Estimated by a model fitted to DFT

{"compound": "Be (0001) in contact with baddeleyite-structured HfO2 (111)", "method": "estimated r²SCAN+rVV10", "remark": "this method failed a lab check: a work of adhesion's change between two substrates", "work of interfacial separation per unit area [J/m^2]": 1.09}
{"compound": "TiN (100) (Fm-3m) on a Hf3AlN (021) (Cmcm) substrate", "method": "estimated r²SCAN+rVV10", "interface separation energy [J/m^2]": 2.72}
{"compound": "I41/amd Sn(100) on P21/c MoO2(10-1)", "method": "estimated r²SCAN+rVV10", "interface separation energy [J/m^2]": 0.71}
{"compound": "I-42m Ag2BaGeS4(100) on I4/mcm TlInSe2(100)", "method": "estimated r²SCAN+rVV10", "interface separation energy [J/m^2]": 0.67}
{"compound": "PrMg (100) (Pm-3m) on a LuS (100) (Fm-3m) substrate", "method": "estimated r²SCAN+rVV10", "interface separation energy [J/m^2]": 1.85}
{"compound": "Y3Ge5 (010) (Fdd2) on a TbMg (110) (Pm-3m) substrate", "method": "estimated r²SCAN+rVV10", "interface separation energy [J/m^2]": 1.83}
{"compound": "ScB2 (0001) (P6/mmm) on a B13C2 (0001) (R-3m) substrate", "method": "estimated r²SCAN+rVV10", "interface separation energy [J/m^2]": 4.61}
{"compound": "AlSb (100) (F-43m) on a Cu2O (110) (Pn-3m) substrate", "method": "estimated r²SCAN+rVV10", "interface separation energy [J/m^2]": 2.15}